According to ML-r2SCAN meta-GGA, cubic Cu₂AgGa (Fm3̄m, no. 225) has a cohesive energy (E_coh) of 3.36 eV/atom. According to ML-r2SCAN meta-GGA, monoclinic Sr₄Ca₂LaAlO₉ (P2₁, no. 4) has a cohesive energy (E_coh) of 5.79 eV/atom. At the ML-r2SCAN meta-GGA level, B2 thorium nitride shows a cohesive energy (E_coh) of 6.78 eV/atom. According to ML-r2SCAN meta-GGA, orthorhombic SrNbWO₆ (Pmn2₁, no. 31) has a cohesive energy (E_coh) of 6.53 eV/atom. At the ML-r2SCAN meta-GGA level, orthorhombic Sc₃Au₃Ag₈ (Immm, no. 71) shows a cohesive energy (E_coh) of 3.46 eV/atom. According to ML-r2SCAN meta-GGA, orthorhombic AlSnPoIrO₈ (Cccm, no. 66) has a cohesive energy (E_coh) of 4.82 eV/atom. According to ML-r2SCAN meta-GGA, Sc3Hf3CrSe2 (P-62m) has a cohesive energy (E_coh) of 5.08 eV/atom. At the ML-r2SCAN meta-GGA level, rhombohedral Nd₂MgPtO₆ (R3̄, no. 148) shows a cohesive energy (E_coh) of 5.95 eV/atom. At the ML-r2SCAN meta-GGA level, tetragonal Cd₂(O₂)F₅ (P4₂mc, no. 105) shows a cohesive energy (E_coh) of 2.92 eV/atom. At the ML-r2SCAN meta-GGA level, BaMnC (P4/nmm) shows a cohesive energy (E_coh) of 4.38 eV/atom. According to ML-r2SCAN meta-GGA, orthorhombic Mn₂In₂Ge₃Pd₁₀Au₃ (Imm2, no. 44) has a cohesive energy (E_coh) of 4.12 eV/atom. According to ML-r2SCAN meta-GGA, monoclinic Y₅Zn₈AgPd₉Au (Pm, no. 6) has a cohesive energy (E_coh) of 3.84 eV/atom.